Estimates, from a fitted model

For each compound: ML-estimated enthalpy of formation ΔH_f [eV/atom]; ML-estimated highest zone-centre phonon frequency [cm⁻¹]; ML-estimated shear modulus [GPa]; ML-estimated bulk modulus B [gigapascals]
Fe2Pt3F18 | -1.8 670 19.5 30.2
Li0.64In1.36 (Fd-3m) | -0.22 250 14.9 39.9
Ca<sub>3</sub>Cr<sub>2</sub>H<sub>6</sub>SO<sub>8</sub>F<sub>8</sub> | -2.4 2300 25.5 55
CrTi2S6 (C2/m) | -1.2 390 30.6 49.6
CsReMoI<sub>2</sub>O<sub>12</sub> | -1.3 1000 18.0 30.1
InB<sub>12</sub> | 0.01 1100 162 192
K3LaCl6 | -2.4 250 8.0 17.4
HoGaHf | -0.53 210 52 86
MnCe19 | -0.08 200 13.5 23.7
CrRhO<sub>3</sub> | -1.7 670 103 226
Sm<sub>2</sub>Hf<sub>3</sub>N<sub>6</sub> | -1.8 710 115 183
Tl<sub>3</sub>Ce<sub>5</sub> (P6<sub>3</sub>/mcm) | -0.44 140 20.8 43.7
Fe<sub>13</sub>Ni | 0.00 310 71 150
CsKS | -1.3 180 8.1 18.8
Sm<sub>2</sub>MnPt<sub>3</sub> | -0.9 210 58 135
MgSeO<sub>4</sub> | -1.7 980 45.6 62
MnH2 (manganese dihydride) | -0.12 1500 45.2 73
Na<sub>2</sub>InNiF<sub>7</sub> | -2.7 590 26.3 57
Re0.62W0.38O3 | -1.7 960 96 164
Cu12H8C9S15 | -0.02 2600 15.7 33.9
Nd<sub>6</sub>Ti<sub>3</sub>K<sub>2</sub>C<sub>2</sub>O<sub>19</sub> | -3.2 1200 55 116
MnH6SeO7 | -1.2 2900 14.5 32.6
MgCrRuF9 | -2.7 710 24.6 30.8
Na<sub>8</sub>Pr<sub>6</sub>Fe<sub>2</sub>Pd<sub>3</sub>O<sub>18</sub> | -2.4 600 49.6 103
Nb<sub>4.4838</sub>Ta<sub>0.2862</sub>Te<sub>4</sub> | -0.45 250 42.2 77
I<sub>2</sub>O<sub>11</sub>Te<sub>6</sub> | -1.0 700 19.0 36.8
Rb<sub>3</sub>HoI<sub>6</sub> | -1.7 150 5.3 10.7
Ti<sub>2</sub>P<sub>2</sub>O | -1.6 560 45.2 84
Ba<sub>3</sub>SnI<sub>2</sub> (Fddd) | -1.5 110 11.2 21.2
CdSeO4 | -1.1 900 27.4 63
LiCd2I5 | -0.9 260 7.3 15.6
ErOs<sub>2</sub> | -0.31 260 81 233